Estimated by a model fitted to DFT

cubic silicon carbide in F-43m, #216, v_C-mediated Ba_C diffusion, 3C, charge state 0 / ML-predicted r2SCAN / migration barrier: 5.31 eV
cubic carbon in Fd-3m, #227, Ga diffusing interstitially, diamond-cubic, charge state 0 / estimated r2SCAN / migration barrier: 3.15 eV
trigonal germania in P3₁21, #152, Bi diffusing interstitially, α-quartz, charge state +1 / surrogate HSE06 / migration barrier: 0.94 eV
AlAs in F-43m, Zr migration by the interstitial mechanism, zinc-blende, charge +1 / ML-predicted r2SCAN / migration barrier: 2.11 eV
tetragonal zirconium dioxide in P4₂/nmc, #137, v_Zr-mediated In_Zr diffusion, tetragonal, charge state -5 / ML-r2SCAN / migration barrier: 2.68 eV
orthorhombic disilicon dinitride oxide in Cmc2₁, #36, Ga diffusing interstitially, orthorhombic, charge state +3 / ML-r2SCAN / migration barrier: 0.79 eV
rhombohedral aluminum oxide in R-3c, #167, Zr diffusing interstitially, corundum, charge state 0 / ML-predicted HSE06 / migration barrier: 2.28 eV
cubic germanium in Fd-3m, #227, v_Ge-mediated Si_Ge diffusion, diamond-cubic, charge state +1 / ML-predicted HSE06 / migration barrier: 1.21 eV
cubic zinc telluride in F-43m, #216, Hf diffusing interstitially, zinc-blende, charge state +2 / ML-predicted r2SCAN / migration barrier: 1.5 eV
cubic indium phosphide in F-43m, #216, W diffusing interstitially, zinc-blende, charge state +1 / estimated r2SCAN / migration barrier: 1.03 eV
cubic gallium arsenide in F-43m, #216, Hf diffusing interstitially, zinc-blende, charge state +1 / ML-r2SCAN / migration barrier: 1.78 eV
cubic boron nitride in F-43m, #216, v_N-mediated Se_N diffusion, zinc-blende, charge state +2 / ML-r2SCAN / migration barrier: 7.51 eV
orthorhombic nickel monosilicide in Pnma, #62, v_Si-mediated Ru_Si diffusion, orthorhombic / estimated r2SCAN / migration barrier: 1.81 eV
TiO2 in P42/mnm, As migration by the interstitial mechanism, rutile, charge +3 / surrogate r2SCAN / migration barrier: 1.22 eV
cubic cadmium telluride in F-43m, #216, Au diffusing interstitially, zinc-blende, charge state +1 / ML-estimated r2SCAN / migration barrier: 0.48 eV
orthorhombic yttrium fluoride in Pnma, #62, v_F-mediated N_F diffusion, orthorhombic, charge state -1 / ML-estimated HSE06 / migration barrier: 0.89 eV
tetragonal STO in I4/mcm, #140, Y diffusing interstitially, tetragonal, charge state +3 / ML-estimated HSE06 / migration barrier: 1.88 eV
hexagonal tungsten diselenide in P6₃/mmc, #194, Be diffusing interstitially, bulk 2H, charge state +2 / ML-r2SCAN / migration barrier: 0.79 eV
cubic magnesium oxide in Fm-3m, #225, v_O-mediated Cl_O diffusion, rock-salt, charge state +3 / ML-estimated r2SCAN / migration barrier: 2.26 eV
tetragonal hafnium silicate in I4₁/amd, #141, vanadium diffusing interstitially, zircon-type, charge state +3 / ML-HSE06 / migration barrier: 0.78 eV
cubic gallium antimonide in F-43m, #216, Ru diffusing interstitially, zinc-blende, charge state 0 / ML-predicted HSE06 / migration barrier: 0.77 eV